ML estimates (not calculations).

We ran ML-r2SCAN+U on trigonal HgCaGeF₆ (P3̄1c, #163) (300 K) and found that its lattice thermal conductivity at a grain size of 100 nm is 0.72 W/m·K.

We ran ML-r²SCAN on LiCaSiO3(OH) (P63/mmc) (at 300 K) and found that its lattice thermal conductivity at a grain size of 100 nm is 3.74 W/m·K.

When tetragonal MnGaVO₄ (P4₁22, #91) (300 K) is calculated with ML-r2SCAN+U, the lattice thermal conductivity at a grain size of 100 nm is 6.4 W/m·K.

We ran ML-r2SCAN+rVV10 on rhombohedral SbSiSe₃ (R3̄, #148) (300 K) and found that its lattice thermal conductivity at a grain size of 100 nm is 1.35 W/m·K.

When orthorhombic K₂LiAlO₃ (Cmme, #67) (300 K) is calculated with ML-r²SCAN, the lattice thermal conductivity at a grain size of 100 nm is 2.69 W/m·K.

We ran ML-r²SCAN on HgBe4Te4 (R3m) (at 300 K) and found that its lattice thermal conductivity at a grain size of 100 nm is 6.9 W/m·K.

When orthorhombic Ag₃TaSe₂S₂ (Cmm2, #35) (300 K) is calculated with ML-r2SCAN+rVV10, the lattice thermal conductivity at a grain size of 100 nm is 0.90 W/m·K.

When Ba2MnO3 (C2/c) (at 300 K) is calculated with ML-r2SCAN+U, the lattice thermal conductivity at a grain size of 100 nm is 1.52 W/m·K.